Values estimated by a neural network for materials that may not exist (not first-principles results).

Compound  Symmetry  Functional  Elastic shear modulus [GPa]
Hf₃AlC  Cmcm, orthorhombic  ML-DFT-PBEsol  104